Estimated by a model fitted to DFT

* P42/mnm RuO2(110) on Pm-3m NdCd(110): ML-r2SCAN+rVV10 work of separation per unit area 3.97 J/m^2
* Pmn2₁ Cu₂MgSiS₄(010)/R3̄m barium hexafluorotitanate (112̄0) interface: ML-r2SCAN+rVV10 work of separation per unit area 0.21 J/m^2
* I4₁/amd dimolybdenum nitride (100)/I4/mmm indium(101) interface: ML-r2SCAN+rVV10 work of separation per unit area 2.04 J/m^2
* R3̄m antimony(0001)/Fm3̄m hafnium dodecaboride (100) interface: ML-r2SCAN+rVV10 work of separation per unit area 1.02 J/m^2